According to ML-r2SCAN+rVV10, K2CeTlHgCl8 in P21 has an electron band mass of 6.4 m_e.